Estimates, from a fitted model

ML-estimated bulk modulus K [gigapascals]
CaO21P6Sb2: 48.6
Os2Mn2Ta4Pr4O25: 141
Zn2Mn3GeO10: 147
YbV0.7Ta0.3O4: 151
La5Bi0.05Ti4.95O17.05: 145
FeCa2TeO6 (No. 12): 166
SrSiF6: 52
GaI: 19.9